1. CaAu2O4 (I41/a), S on Ca's site: ML-r2SCAN with HSE06 band edges (remark: further charges may be stable) transition level above valence band (0/-1) 2.85 eV
2. GaMgAgTe3 (C2221), point defect Cr_{Te}: ML-DD-RSH-CAM (remark: further charges may be stable) transition level above valence band (0/-1) 0.89 eV
3. K2Au2SnS4 (P-1), As on S's site: ML-HSE06 hybrid DFT (remark: further charges may be stable) transition level above valence band (0/-1) 1.42 eV
4. In2Mg3CaF14 (I-43m), point defect Mg_{In}: ML-r2SCAN with HSE06 band edges (remark: further charges may be stable) transition level above valence band (0/-1) 3.06 eV
5. Lu2S3 (C2/m), B on S's site: ML-HSE06 hybrid DFT (remark: further charges may be stable) transition level above valence band (0/-1) 1.54 eV
6. AgGdBaSe3 (Cmcm), point defect Ag_{Ba}: ML-r2SCAN+rVV10 with HSE06 band edges (remark: further charges may be stable) transition level above valence band (0/-1) 0.07 eV
7. ScMg2CuS4 (I-42m), point defect Li_{Mg}: ML-HSE06 hybrid DFT (remark: further charges may be stable) transition level above valence band (0/-1) 0.51 eV
8. Sc2Se3 (Ia-3), point defect O_{Se}: ML-DD-RSH-CAM (remark: further charges may be stable) transition level above valence band (0/-1) 2.24 eV